1. Zn2InN [P3m1]: ML-DFT-PBEsol electron-phonon resistivity at 300 K 18.5 uOhm cm
2. Zr2TiPd9 [P4/mmm]: ML-DFT-r2SCAN electron-phonon resistivity at 300 K 18.8 uOhm cm